Surrogate-model predictions for materials that may not exist (not simulated directly)

Calculations on the (110) facet of CsKNaBP₂ (space group P4/nmm) with ML-r2SCAN meta-GGA yield an ionization energy of 2.8 eV.
With ML-r2SCAN meta-GGA, we obtain for CsAcMo₂O₈ (space group P3̄m1) an electronic permittivity of 2.7.
With ML-RPBE, we obtain for the (101̄1) facet of YNiRh₂ (space group R3̄m) an adsorption energy of Cl by RPBE of -2.2 eV.
With ML-HSE06 with spin–orbit coupling, we obtain for a GaAsSb (12.5% Sb)/In₀.₂₅Al₀.₅₆₂₅Ga₀.₁₈₇₅As heterostructure, coherently strained to (001)-oriented AlAs₀.₉₃₇₅Sb₀.₀₆₂₅ (remark: this method failed a lab check) a hole barrier from the first layer into the second of 0.4 eV.
Calculations on an In₀.₃₁₂₅Ga₀.₆₈₇₅As₀.₁₂₅Sb₀.₈₇₅/indium phosphide heterostructure, coherently strained to (001)-oriented In₀.₅Al₀.₅As with ML-HSE06 with spin–orbit coupling (remark: this method failed a lab check) yield a hole barrier from the first layer into the second of 1.3 eV.
With ML-r²SCAN+rVV10, we obtain for K2Tl3BiS6 (space group C2/m) a hole mass of 1.1 m_e.
With ML-r2SCAN meta-GGA, we obtain for the (201) surface of Sc2Ir5SnP2 (space group P4/mbm) a work function of 4.4 eV.
With ML-r²SCAN+rVV10 with HSE06 band edges, we obtain for tetragonal Ta₅Ge₃ (211) on top of cubic yttrium platinum antimonide (110), lattice match 3 (remark: this method failed a lab check) an electron barrier of 0.7 eV.